Estimated by a model fitted to DFT

According to estimated r2SCAN+rVV10, brownmillerite barium indate (100) on a defect chalcopyrite zinc indium telluride (100) substrate has a separation work of 1.32 J m-2.
At the estimated r2SCAN+rVV10 level, orthorhombic calcium sulfate (010) on a trigonal Ge2As2Te5(0001) substrate shows a separation work of 0.22 J m-2.
At the estimated r2SCAN+rVV10 level, Im-3m Ta(111) on P4/mmm SrNb4O6(001) shows a separation work of 2.38 J m-2.
According to estimated r2SCAN+rVV10, tetragonal pentamolybdenum trisilicide (100) on a B20 PdGa(100) substrate has a separation work of 3.54 J m-2.